Calculated results with some random noise added

With approximate HSE06, we obtain for Sc on Si's site next to interstitial C in 4H-SiC a complex binding energy, Sc_Si(-1) + C_i(+2) → Sc_Si–C_i(+1) of 1.51 eV.
Calculations on a vacancy of Se next to a vacancy of W in bulk 2H-WSe2 with approximate HSE06 yield a binding energy for all-neutral constituents of 2.12 eV.
Calculations on F substituting for O adjacent to Hf substituting for In in crystalline InGaZnO4, with Ga and Zn ordered in rows with approximate HSE06 yield a neutral-state association energy of 0 eV.
Calculations on the Ca_Zr-Hf_Zr pair in monoclinic ZrO2 (space group P21/c) with approximate HSE06 yield an association energy for Ca_Zr(-2) + Hf_Zr(0) → Ca_Zr–Hf_Zr(-2) of 0.17 eV.
Calculations on interstitial ruthenium diffusion in BeO (space group P63mc) (wurtzite, charge +2) with approximate HSE06 yield a diffusion barrier (in all three dimensions) of 3.18 eV.
With approximate HSE06, we obtain for the C_O-Ga_Al complex in α-Al2O3 a +3/+2 thermodynamic level (from VBM) of 2.55 eV.
Calculations on the B-on-Si substitution and one O atom in an interstitial position side by side in beta-Si3N4 (space group P63/m) with approximate HSE06 (remark: B_Si–O_i(0) can rearrange into a lower defect; B_Si–O_i can rearrange into a lower defect) yield a ε(0/-1) referenced to the valence band edge of 1.64 eV.
Calculations on a nearest-neighbor pair of Li in place of one Ga atom and Hf in place of one Ga atom in beta-Ga2O3 (space group C2/m) with approximate HSE06 yield a reaction energy gain for Hf_Ga(+1) + Li_Ga(-2) → Hf_Ga–Li_Ga(-1) of 0.58 eV.
Calculations on Sc on Hf's site next to Ti on Hf's site in HfZrO4 (space group Pc) (an ordered alloy) with approximate HSE06 yield a depth of the -1/-2 level below the CBM of 1.65 eV.
With approximate HSE06, we obtain for the Al-on-In substitution with the C_O substitutional defect as its nearest neighbour in bixbyite In2O3 an energy gain upon Al_In(0) + C_O(+2) → Al_In–C_O(+2) of 0.44 eV.
Calculations on a zinc vacancy in zinc-blende ZnSe (space group F-43m) with approximate HSE06 yield a 0/-1 level, VBM-referenced of 1.04 eV.
Calculations on migration of interstitial In in HfSiO4 (space group I41/amd) (zircon-type, charge +3) with approximate r2SCAN yield a migration energy (along [0 0 1]) of 0.52 eV.
With approximate r2SCAN, we obtain for Cl on interstitial sites in charge state -1 in TiO2 (space group P42/mnm) (rutile) (remark: r2SCAN's barrier changed by +0.42 eV from the smaller supercell to the larger, so it may not be converged in the cell's size; In r2SCAN another form that isn't compact lies up to 0.5 eV below the one that the barrier counts from) a migration enthalpy (in all three dimensions) of 0.97 eV.
Calculations on an empty O lattice site directly beside F at a site normally held by O in bixbyite Y2O3 with approximate HSE06 yield a fixed-charge binding energy for F_O(+1) + v_O(+1) → F_O–v_O(+2) of -0.49 eV.
With approximate HSE06, we obtain for a single Hf vacancy and Zr at a site normally held by Hf on neighbouring sites in ferroelectric orthorhombic HfO2 (remark: Zr_Hf–v_Hf(0) has rearranged away from the named sites; the host may rearrange around Zr_Hf–v_Hf(0); the host may rearrange around Zr_Hf–v_Hf(-1); Zr_Hf–v_Hf can rearrange into a lower defect) a 0/-1 ionization level above the VBM of 1.46 eV.
With approximate HSE06, we obtain for one Si atom in place of a host Ga atom adjacent to an empty Ga lattice site in zinc-blende GaAs a 0/-1 transition level relative to the CBM (downward) of 0.84 eV.
With approximate HSE06, we obtain for the nearest-neighbour configuration of the Ga monovacancy and Cd occupying one Ga site in 3C-GaP (remark: Cd_Ga–v_Ga(0) can rearrange into a lower defect; the host may rearrange around Cd_Ga–v_Ga(0); Cd_Ga–v_Ga can rearrange into a lower defect; v_Ga can rearrange into a lower defect) a neutral-state association energy of 1.68 eV.
With approximate HSE06, we obtain for a nearest-neighbor pair of a vacancy on the phosphorus site and a Cd_In substitution in zinc-blende InP a binding energy (positive if they attract) (between neutral defects) of 1.64 eV.
With approximate HSE06, we obtain for Ag_int, q = +2 in SnO2 (space group P42/mnm) (rutile, unpaired electrons: 1) a migration energy (along [0 0 1]) of 0.13 eV.
Calculations on the F_O-F_i pair in α-quartz SiO2 with approximate HSE06 (remark: F_i can rearrange into a lower defect) yield a defect-pair binding energy for F_O(-1) + F_i(-1) → F_O–F_i(-2) of -0.77 eV.
With approximate HSE06, we obtain for S(i) in charge state -2 in BN (hexagonal) a migration barrier (within the (0 0 1) plane) of 1.11 eV.
With approximate HSE06, we obtain for C at an interstitial site in the first coordination shell of substitutional Ga on the Si site in diamond cubic Si a complex binding energy, Ga_Si(-1) + C_i(+1) → Ga_Si–C_i(0) of 1.09 eV.
With approximate HSE06, we obtain for the nearest-neighbour configuration of substitutional Ge on the C site and Al occupying one C site in diamond a binding energy (positive if they attract) (Al_C(-1) + Ge_C(0) → Al_C–Ge_C(-1)) of -2.69 eV.
With approximate HSE06, we obtain for a single Si atom replacing La directly beside substitutional F on the O site in hexagonal La2O3 (space group P-3m1) (remark: some electrons of F_O–Si_La(-5) may be the host's own; F_O–Si_La(-5) may not be converged; the host may rearrange around F_O–Si_La(-5)) a E(0/-5) − E_VBM of 4.4 eV.
Calculations on the 1NN complex of the O monovacancy with the V_O defect in rutile GeO2 (space group P42/mnm) with approximate HSE06 yield a pair binding energy at total charge +1 of 1.98 eV.
Calculations on interstitial H in bulk 2H-WS2 with approximate HSE06 yield a E(0/-1) − E_VBM of 1.82 eV.
Calculations on the nearest-neighbour configuration of one N atom in place of a host O atom and one N atom in place of a host O atom in periclase (MgO) with approximate HSE06 yield a (+2/-1) level measured from the valence band maximum of 2.01 eV.
Calculations on a nearest-neighbor pair of a vacant Al site and C replacing a N atom in wurtzite AlN with approximate HSE06 (remark: C_N–v_Al(+2) can rearrange into a lower defect; C_N–v_Al(+2) may not be converged; C_N–v_Al can rearrange into a lower defect; v_Al can rearrange into a lower defect) yield a fixed-charge binding energy (q = +2) of 5.61 eV.
With approximate HSE06, we obtain for a single Sn atom replacing In adjacent to a vacancy on the As sublattice in CuAu-I ordered InGaAs2 (space group P-4m2) (an ordered alloy) a binding energy (positive if they attract) (between neutral defects) of -0.27 eV.
With approximate r2SCAN, we obtain for Ag migration by the vacancy mechanism in Ti (space group P63/mmc) (hcp, on Ti's site, paired with a vacancy of Ti) a migration energy (within the (0 0 1) plane) of 0.74 eV.
With approximate HSE06, we obtain for tungsten on the molybdenum site beside fluorine at a sulfur site in bulk 2H-MoS2 a binding energy (positive if they attract) (F_S(0) + W_Mo(0) → F_S–W_Mo(0)) of 0.09 eV.